Learned estimates of DFT results for possibly hypothetical materials

Task: estimate the ML-r²SCAN result for a (001)-oriented Cs5 Te3 surface [I4/m].
Answer: VBM depth below vacuum 2.66 eV

Task: estimate the ML-r²SCAN result for a (100)-oriented Ca2 Se4 Si1 surface [Pnma].
Answer: VBM depth below vacuum 5.64 eV

Task: estimate the ML-r2SCAN+rVV10 result for a (110)-oriented Co1 P1 Te1 surface [P213].
Answer: VBM depth below vacuum 5.08 eV

Q: What does ML-r²SCAN give for a (100)-oriented Li1 O8 W2 Y1 surface [P-1]?
A: The VBM depth below vacuum is 7.65 eV.

Task: estimate the ML-r2SCAN+U+rVV10 result for a (0001)-oriented Cl2 Cr4 Ge2 O9 surface [P321].
Answer: VBM depth below vacuum 7.47 eV

Q: What does ML-r²SCAN give for a (001)-oriented Ag2 In2 S1 Te3 surface [C2]?
A: The VBM depth below vacuum is 5.48 eV.

Q: What does ML-r2SCAN+rVV10 give for the (01-18) surface of NaC5AsO [R3m]?
A: The VBM depth below vacuum is 4.15 eV.

Task: estimate the ML-r²SCAN result for the (010) surface of Na2ZnSnO4 [Pc].
Answer: VBM depth below vacuum 5.54 eV

Q: What does ML-r²SCAN give for a (103)-oriented Ag1 Li1 O4 Y2 surface [P4/mmm]?
A: The VBM depth below vacuum is 4.67 eV.

Task: estimate the ML-r2SCAN+rVV10 result for a (001)-oriented Cd1 Cs1 Li1 S2 surface [I-4m2].
Answer: VBM depth below vacuum 2.81 eV

Task: estimate the ML-r2SCAN+rVV10 result for a (001)-oriented Al2 As8 F10 O24 Th3 surface [P-1].
Answer: VBM depth below vacuum 8.39 eV

Task: estimate the ML-r²SCAN result for a (100)-oriented Mg1 Mn1 S4 Si24 surface [Imm2].
Answer: VBM depth below vacuum 4.81 eV

Task: estimate the ML-r²SCAN result for a (11-24)-oriented Ca3 Ge2 Te20 Zn15 surface [P63/mmc].
Answer: VBM depth below vacuum 4.90 eV

Q: What does ML-r2SCAN+rVV10 give for a (0001)-oriented Ba12 F29 O3 S8 Tm9 surface [P63/mmc] (remark: 4f levels left out)?
A: The VBM depth below vacuum is 4.17 eV.

Task: estimate the ML-GGA-PBEsol result for a (011)-oriented Ga1 Na1 O4 Pd1 surface [Imma].
Answer: VBM depth below vacuum 4.18 eV

Task: estimate the ML-r2SCAN+U+rVV10 result for a (001)-oriented Ba1 O6 V2 surface [P-1].
Answer: VBM depth below vacuum 6.95 eV

Task: estimate the ML-r²SCAN result for a (001)-oriented Ba1 C1 O3 surface [P-1].
Answer: VBM depth below vacuum 5.25 eV

Task: estimate the ML-r²SCAN result for a (102)-oriented Be1 Te4 Zn3 surface [I-42m].
Answer: VBM depth below vacuum 5.45 eV

Q: What does ML-r²SCAN give for a (111)-oriented Bi1 Cs1 Sb1 surface [C2/m]?
A: The VBM depth below vacuum is 3.04 eV.

Task: estimate the ML-r²SCAN result for a (110)-oriented Mn1 S2 Sr1 surface [I-42d].
Answer: VBM depth below vacuum 4.70 eV

Task: estimate the ML-r²SCAN result for a (20-1)-oriented Al1 Fe1 Ga1 N4 Sc1 surface [P21].
Answer: VBM depth below vacuum 4.31 eV

Q: What does ML-r²SCAN give for a (110)-oriented Ba1 O5 Ra1 Y2 surface [Immm]?
A: The VBM depth below vacuum is 3.97 eV.

Q: What does ML-r²SCAN give for a (0001)-oriented Bi1 I1 Sn1 Te2 surface [R-3m]?
A: The VBM depth below vacuum is 5.57 eV.

Q: What does ML-r²SCAN give for the (110) surface of Sr2PtTeO6 [C2/m]?
A: The VBM depth below vacuum is 3.74 eV.

Task: estimate the ML-r²SCAN result for a (010)-oriented As2 Cd1 F12 O4 S2 surface [Fdd2].
Answer: VBM depth below vacuum 9.13 eV

Q: What does ML-r2SCAN+rVV10 give for a (010)-oriented C2 Cl7 Cs9 N2 surface [Cm]?
A: The VBM depth below vacuum is 4.95 eV.

Task: estimate the ML-r²SCAN result for a (102)-oriented K2 S5 Sb2 surface [I-4].
Answer: VBM depth below vacuum 4.98 eV

Q: What does ML-r²SCAN give for the (001) surface of Sr3GeSi2O9 [P-1]?
A: The VBM depth below vacuum is 5.83 eV.

Task: estimate the ML-r2SCAN+rVV10 result for a (130)-oriented K3 Na2 P3 Sn1 surface [Cmce].
Answer: VBM depth below vacuum 2.60 eV

Q: What does ML-r2SCAN+rVV10 give for a (001)-oriented C3 N6 U2 surface [C2/m]?
A: The VBM depth below vacuum is 4.75 eV.

Task: estimate the ML-r2SCAN+rVV10 result for the (1-10) surface of CaGe2B2O8 [P-1].
Answer: VBM depth below vacuum 6.55 eV

Q: What does ML-r²SCAN give for a (114)-oriented Ca1 O4 S1 surface [I41/amd]?
A: The VBM depth below vacuum is 7.52 eV.